Estimated by a model fitted to DFT

Hf₅Ge₃(10-10)/TmIn₃(110) junction by surrogate r2SCAN+rVV10 => work of separation 2.79 J/m²
P63/mmc Mg(10-10) on Pbcn V2C(010) by surrogate r2SCAN+rVV10 => work of separation 2.71 J/m²
body-centered cubic W(110)/Ga₂AsP(100) [zincblende (110)] junction by surrogate r2SCAN+rVV10 (remark: this method failed a lab check: work of separation) => work of separation 3.02 J/m²
BaHCl(001)/TiS₃(001) junction by surrogate r2SCAN+rVV10 => work of separation 0.3 J/m²
Fm-3m ScSe(100) on F-43m BeTe(110) by surrogate r2SCAN+rVV10 (remark: this method failed a lab check: work of separation) => work of separation 0.5 J/m²
ZrTe₂(0001)/PdGa(100) junction by surrogate r2SCAN+rVV10 => work of separation 0.81 J/m²
TaN(10-10) [P-6m2]/Ti₅Si₄(001) junction by surrogate r2SCAN+rVV10 => work of separation 3.05 J/m²
BiS₂(110)/InGaZnO₄(11-20) junction by surrogate r2SCAN+rVV10 => work of separation 0.81 J/m²
InGaAs₂(100) [zincblende (110)]/PrScO₃(001) junction by surrogate r2SCAN+rVV10 => work of separation 1.3 J/m²
SrTl(110)/TiS₃(10-1) junction by surrogate r2SCAN+rVV10 (remark: this method failed a lab check: work of separation) => work of separation 1.41 J/m²
BaNbO₃(110)/ZrTe₃(001) junction by surrogate r2SCAN+rVV10 => work of separation 0.83 J/m²
Be(0001) on In2O3(0001) (corundum structure) by surrogate r2SCAN+rVV10 (remark: this method failed a lab check: a work of adhesion's change between two substrates) => work of separation 1.43 J/m²
Mg(0001)/Y₂Si₂O₇(110) junction by surrogate r2SCAN+rVV10 (remark: this method failed a lab check: work of separation) => work of separation 0.75 J/m²
TaN(10-10) [P-6m2]/YbIn(100) junction by surrogate r2SCAN+rVV10 => work of separation 2.36 J/m²
Mo₂C(101)/Ge₄As₂Te₇(0001) junction by surrogate r2SCAN+rVV10 (remark: this method failed a lab check: work of separation) => work of separation 1.84 J/m²
BaSnO₃(110)/AlInAs₂(100) [zincblende (110)] junction by surrogate r2SCAN+rVV10 => work of separation 1.94 J/m²
Pt₃Ge₂(001)/TaIrTe₄(001) junction by surrogate r2SCAN+rVV10 => work of separation 0.55 J/m²
BaCu₂S₂(001)/BP(110) junction by surrogate r2SCAN+rVV10 => work of separation 1.59 J/m²
Cd(10-10)/InBO₃(10-11) junction by surrogate r2SCAN+rVV10 (remark: this method failed a lab check: work of separation) => work of separation 0.89 J/m²
P42/mnm RuO2(100) on Fd-3m TiW(100) [bcc (100)] by surrogate r2SCAN+rVV10 => work of separation 5.56 J/m²
PdCoO₂(0001)/Re(10-11) junction by surrogate r2SCAN+rVV10 => work of separation 6.07 J/m²
LaB₆(111)/CrGeTe₃(0001) junction by surrogate r2SCAN+rVV10 (remark: this method failed a lab check: work of separation) => work of separation 0.49 J/m²
IrO₂(110)/Sr(0001) junction by surrogate r2SCAN+rVV10 => work of separation 3.81 J/m²
V₂C(110)/LaCuOSe(100) junction by surrogate r2SCAN+rVV10 (remark: this method failed a lab check: work of separation) => work of separation 2.42 J/m²